Calculated results with some random noise added

β-Si3N4, Si_N-Mg_Si pair; approximate hybrid DFT (HSE06); binding energy (positive if they attract) (Mg_Si(0) + Si_N(+1) → Mg_Si–Si_N(+1)) 5.07 eV
cubic GaAs, Sn_Ga-O_As pair; approximate hybrid DFT (HSE06) (remark: the host may rearrange around O_As(-1)); binding energy (positive if they attract) (O_As(-1) + Sn_Ga(+1) → O_As–Sn_Ga(0)) 0.65 eV
zinc-blende InP in F-43m, P_In-N_P pair; approximate hybrid DFT (HSE06); binding energy (positive if they attract) (N_P(0) + P_In(+2) → N_P–P_In(+2)) -0.12 eV
c-Si, Si_i-Au_Si pair; approximate hybrid DFT (HSE06) (remark: Au_Si–Si_i(+1) has rearranged away from the named sites); binding energy (positive if they attract) (Au_Si(-1) + Si_i(+2) → Au_Si–Si_i(+1)) 3.14 eV
alpha-quartz GeO2, Si_Ge-Al_Ge pair; approximate hybrid DFT (HSE06); binding energy (positive if they attract) (between neutral defects) -0.2 eV
4H-SiC, O_i-Ge_Si pair; approximate hybrid DFT (HSE06); binding energy (positive if they attract) (Ge_Si(0) + O_i(+1) → Ge_Si–O_i(+1)) -0.77 eV
ferroelectric orthorhombic HfO2, La_Hf-Al_Hf pair; approximate hybrid DFT (HSE06) (remark: the host may rearrange around Al_Hf–La_Hf(+1); the host may rearrange around La_Hf(+1)); binding energy (positive if they attract) (Al_Hf(0) + La_Hf(+1) → Al_Hf–La_Hf(+1)) 1.32 eV
2H-MoS2 in P63/mmc, Se on S's site next to W on Mo's site; approximate hybrid DFT (HSE06); binding energy (positive if they attract) (between neutral defects) -0.04 eV
bixbyite In2O3 in Ia-3, Si_In-Ge_In pair; approximate hybrid DFT (HSE06); binding energy (positive if they attract) (between neutral defects) -0.12 eV
monoclinic ZrO2, Y_Zr-Ta_Zr pair; approximate hybrid DFT (HSE06); binding energy (positive if they attract) (Ta_Zr(0) + Y_Zr(-1) → Ta_Zr–Y_Zr(-1)) 0.01 eV
alpha-quartz SiO2 in P3221, Sn_Si-Sn_Si pair; approximate hybrid DFT (HSE06); binding energy (positive if they attract) (Sn_Si(-1) + Sn_Si(0) → Sn_Si–Sn_Si(-1)) 0.16 eV
HfZrO4 in Pc, Al on Zr's site next to F on O's site, an ordered alloy; approximate hybrid DFT (HSE06); binding energy (positive if they attract) (between neutral defects) 4.77 eV
hexagonal La2O3 in P-3m1, O_i-Al_La pair; approximate hybrid DFT (HSE06) (remark: the host may rearrange around Al_La–O_i(+2); the host may rearrange around O_i(+2)); binding energy (positive if they attract) (Al_La(0) + O_i(+2) → Al_La–O_i(+2)) 0.55 eV
β-Ga2O3 in C2/m, Si_Ga-S_O pair; approximate hybrid DFT (HSE06); binding energy (positive if they attract) (between neutral defects) -0.25 eV
rutile SnO2, V_O-V_O pair; approximate hybrid DFT (HSE06); binding energy (positive if they attract) (between neutral defects) 0.92 eV
wurtzite AlN in P63mc, H_i-Ca_Al pair; approximate hybrid DFT (HSE06); binding energy (positive if they attract) (Fermi level at the valence band's top) 0.84 eV
cubic Sc2O3, N_O-F_O pair; approximate hybrid DFT (HSE06); binding energy (positive if they attract) (F_O(+1) + N_O(0) → F_O–N_O(+1)) -0.25 eV
2H-WSe2, P_Se-O_Se pair; approximate hybrid DFT (HSE06); binding energy (positive if they attract) (O_Se(0) + P_Se(0) → O_Se–P_Se(0)) 0.42 eV
B1 MgO, V_O-Sc_Mg pair; approximate hybrid DFT (HSE06); binding energy (positive if they attract) (Sc_Mg(0) + v_O(0) → Sc_Mg–v_O(0)) 0.71 eV
wurtzite GaN in P63mc, As on N's site next to Ca on Ga's site; approximate hybrid DFT (HSE06) (remark: As_N–Ca_Ga(+4) can rearrange into a lower defect; As_N–Ca_Ga(+4) may not be converged; As_N–Ca_Ga can rearrange into a lower defect; the host may rearrange around As_N–Ca_Ga(+4)); binding energy (positive if they attract) (Fermi level at the valence band's top) 1.99 eV
2H-WS2 in P63/mmc, Ta_W-O_S pair; approximate hybrid DFT (HSE06); binding energy (positive if they attract) (O_S(0) + Ta_W(-1) → O_S–Ta_W(-1)) 0.29 eV
alpha-Al2O3 in R-3c, Ca_Al-Ca_Al pair; approximate hybrid DFT (HSE06) (remark: the host may rearrange around Ca_Al–Ca_Al(+2)); binding energy (positive if they attract) (Ca_Al(+1) + Ca_Al(+1) → Ca_Al–Ca_Al(+2)) 0.74 eV
orthorhombic Si2N2O in Cmc21, V_N-C_N pair; approximate hybrid DFT (HSE06) (remark: C_N–v_N can rearrange into a lower defect; v_N can rearrange into a lower defect); binding energy (positive if they attract) (C_N(+1) + v_N(+1) → C_N–v_N(+2)) 0.44 eV
monoclinic InGaZnO4 in P2/m, N_O-Al_Ga pair, alloy with ordered site occupancy; approximate hybrid DFT (HSE06) (remark: the host may rearrange around N_O(+2)); binding energy (positive if they attract) (Al_Ga(0) + N_O(+2) → Al_Ga–N_O(+2)) 0.4 eV